Machine-learning estimates, not calculations

ML-predicted r²SCAN+rVV10 run on tetragonal Pd₄S(110)/hexagonal Ti(101̄0) finished: work per unit area to separate the interface into two free surfaces = 5.5 J m-2
ML-predicted r²SCAN+rVV10 run on trigonal SrZn₂As₂(0001)/orthorhombic ThS₂(001) finished: work per unit area to separate the interface into two free surfaces = 1.1 J m-2
ML-predicted r²SCAN+rVV10 run on R-3m AgScO2(0001) on Fddd Ag2SO4(011) finished: work per unit area to separate the interface into two free surfaces = 1.2 J m-2
ML-predicted r²SCAN+rVV10 run on PbFCl-type LaSF(001)/orthorhombic SrBi₂Ta₂O₉(100) finished: work per unit area to separate the interface into two free surfaces = 1.1 J m-2